crystal & symmetry & method & remark & result \\
\hline
Ba2Pd4VGe3 & P-4m2, #115 & ML-r²SCAN & - & unscreened intraband plasma energy 2.78 eV \\
Co7BeSi3 & R3m, #160 & ML-r²SCAN & - & T_Debye 601 K \\
SrCu10P4 & C2/m & ML-r²SCAN & probably metallic, and in good metals electrons carry most of the heat & minimum lattice thermal conductivity 0.98 W/(m·K) \\
C30H26ScN4O4S2 & P-1 & ML-r²SCAN+rVV10 & - & m_e* (DOS) 6.7 m_e \\